Estimated by a model fitted to DFT

[ML-estimated r2SCAN+rVV10] cubic TiRu(110) deposited on tetragonal AgInSe2(110) (remark: this method failed a lab check: work of separation): W_sep = 2.27 J/m^2